- Ba2FeI6 [P-31m]: ML-r2SCAN+rVV10 ΔEf -1.46 eV atom⁻¹
- interface between La(001) and InTaO4(−111) (wolframite structure): ML-r2SCAN+rVV10 with HSE06 band edges electron Schottky barrier 1.11 eV
- MoS2 [R3m], V on Mo's site, in the growth that favours it most: ML-r2SCAN+rVV10 with HSE06 band edges (remark: further charges may be stable) ΔHf (EF = E_VBM + Eg/2) -0.36 eV
- Li3Mg3Zn3In3Sn10 [P-43m]: ML-r2SCAN+rVV10 incompressibility 46.0 GPa
- TiCoCu2 [Pmmn], (001)-oriented surface: ML-DFT-r2SCAN γ_surf 1.97 J/m^2
- AgCu5Al [P4/mmm]: ML-DFT-r2SCAN predicted VBM–CBM gap 0.00 eV
- La8Sc3Te3As8PtSe [Cm]: ML-DFT-r2SCAN incompressibility 69 GPa
- hexagonal La(0001)/cubic NbRuSb(110) Schottky contact: ML-r2SCAN+rVV10 with HSE06 band edges (remark: this method failed a lab check) electron Schottky barrier 0.37 eV